Ir16Si9 in Fm-3m / ML-r2SCAN / estimated energy band gap 0.00 eV
amorphous La0.56Si0.24Al0.2O1.62 / ML-r2SCAN (remark: a learned potential made the glass) / estimated electronic gap counting tail states 4.32 eV
monolayer TiS3/Os (0001) interface / ML-r²SCAN+rVV10 with HSE06 band edges (remark: this method failed a lab check) / Schottky barrier Φ_n 0.05 eV
ReO3 in contact with α-Ga2O3 (0001) / ML-r2SCAN / interface energy 0.64 J m⁻²
Ta6CdBPt6Rh3 in P4mm, (102) surface plane / ML-RPBE / RPBE ΔE_ads(*H) -0.66 eV
In0.375Ga0.625As0.375P0.625/Ga0.875In0.125As heterojunction on a (001) AlAs substrate / ML-HSE06+SOC (remark: this method failed a lab check) / valence band offset of In0.375Ga0.625As0.375P0.625 with respect to In0.125Ga0.875As -0.28 eV
BaO (110) (rock salt type) with an Ag (111) overlayer / ML-r²SCAN+rVV10 with HSE06 band edges / Schottky barrier Φ_n 1.29 eV
NdKTe2 in R-3m / ML-r²SCAN and r²SCAN+rVV10 / high-frequency dielectric constant 6.07